ML estimates

crystal & theory & remark & density (d) [g/cm3] \\
\hline
melt-quenched amorphous tellurium tantalum oxide (Ta/(Te+Ta) = 0.24) & ML-r2SCAN+rVV10 & a learned potential made the glass & 6.05 \\
melt-quenched amorphous SiMgYOx (Si:Mg:Y = 74:22:4) & ML-r2SCAN+rVV10 & a learned potential made the glass & 2.57 \\
a-W–Ti (56 at.% W and 44 at.% Ti) & ML-r2SCAN meta-GGA & a learned potential made the glass & 12.53 \\
melt-quenched amorphous SnSiGaOx (Sn:Si:Ga = 61:27:12) & ML-r2SCAN+rVV10 & a learned potential made the glass & 5.21 \\
amorphous Zr43Se19Te38 & ML-r2SCAN+rVV10 & a learned potential made the glass & 5.88 \\
melt-quenched amorphous tantalum zirconium oxide (Zr/(Ta+Zr) = 0.06) & ML-r2SCAN+rVV10 & a learned potential made the glass & 7.42 \\
melt-quenched amorphous HfZrTaAlOx (Hf:Zr:Ta:Al = 47:20:18:15) & ML-r2SCAN+rVV10 & a learned potential made the glass & 7.70 \\
melt-quenched amorphous Sn–In–Sb–Se (11 at.% Sn, 10 at.% In, 17 at.% Sb and 62 at.% Se) & ML-r2SCAN+rVV10 & a learned potential made the glass & 5.30 \\
melt-quenched amorphous LuHfOx (Lu:Hf = 61:39) & ML-r2SCAN+rVV10 & a learned potential made the glass & 9.36 \\
melt-quenched amorphous Ga–Y–As–Te (57 at.% Ga, 16 at.% Y, 21 at.% As and 6 at.% Te) & ML-r2SCAN+rVV10 & a learned potential made the glass & 5.60 \\
amorphous Fe83Ni11Ta6 & ML-r2SCAN meta-GGA & a learned potential made the glass & 8.63 \\
melt-quenched amorphous W–B–N (52 at.% W, 41 at.% B and 7 at.% N) & ML-r2SCAN meta-GGA & a learned potential made the glass & 14.78 \\
melt-quenched amorphous Ga–Ge–As–Se (20 at.% Ga, 31 at.% Ge, 28 at.% As and 21 at.% Se) & ML-r2SCAN+rVV10 & a learned potential made the glass & 5.03 \\
amorphous Ge36As34Sb6S24 & ML-r2SCAN+rVV10 & a learned potential made the glass & 4.49 \\
melt-quenched amorphous Zn–Sb–P (17 at.% Zn, 37 at.% Sb and 46 at.% P) & ML-r2SCAN+rVV10 & a learned potential made the glass & 4.75 \\
amorphous B39Si34Al27 oxynitride with 50% N & ML-r2SCAN+rVV10 & a learned potential made the glass & 2.57 \\
melt-quenched amorphous Zr–Mo–N (53 at.% Zr, 18 at.% Mo and 29 at.% N) & ML-r2SCAN meta-GGA & a learned potential made the glass & 7.05 \\
amorphous W35Zr33Cr32 oxide & ML-r2SCAN+rVV10 & a learned potential made the glass & 5.11 \\
melt-quenched amorphous NbTaTiOx (Nb:Ta:Ti = 66:20:14) & ML-r2SCAN+rVV10 & a learned potential made the glass & 4.82 \\
melt-quenched amorphous Si-B-O-N (cation ratio Si:B = 76:24, N/(N+O) = 0.38) & ML-r2SCAN+rVV10 & a learned potential made the glass & 2.42 \\
amorphous Y51B25Hf24 oxynitride with 32% N & ML-r2SCAN+rVV10 & a learned potential made the glass & 5.87 \\
a-Zr–Ta–Nb (66 at.% Zr, 18 at.% Ta and 16 at.% Nb) & ML-r2SCAN meta-GGA & a learned potential made the glass & 8.27 \\
amorphous Mg30Te47Se23 & ML-r2SCAN+rVV10 & a learned potential made the glass & 4.73 \\
a-Fe–Zr–Ga–Si (79 at.% Fe, 8 at.% Zr, 3 at.% Ga and 10 at.% Si) & ML-r2SCAN meta-GGA & a learned potential made the glass & 7.26 \\
melt-quenched amorphous Al-Hf-Si-O-N (cation ratio Al:Hf:Si = 44:35:21, N/(N+O) = 0.28) & ML-r2SCAN+rVV10 & a learned potential made the glass & 5.74 \\
amorphous Ge21In23Te46S10 & ML-r2SCAN+rVV10 & a learned potential made the glass & 5.45 \\
melt-quenched amorphous Si-Al-O-N (cation ratio Si:Al = 81:19, N/(N+O) = 0.43) & ML-r2SCAN+rVV10 & a learned potential made the glass & 2.77 \\
amorphous Co64Ni19Hf17 & ML-r2SCAN meta-GGA & a learned potential made the glass & 10.59 \\
melt-quenched amorphous AlMgPOx (Al:Mg:P = 72:22:6) & ML-r2SCAN+rVV10 & a learned potential made the glass & 3.02 \\
amorphous Si69Nb24Ti7 oxynitride with 50% N & ML-r2SCAN+rVV10 & a learned potential made the glass & 3.51 \\
melt-quenched amorphous La-Al-Hf-O-N (cation ratio La:Al:Hf = 53:33:14, N/(N+O) = 0.32) & ML-r2SCAN+rVV10 & a learned potential made the glass & 5.96 \\
amorphous Zn51Sn27W22 oxide & ML-r2SCAN+rVV10 & a learned potential made the glass & 6.33 \\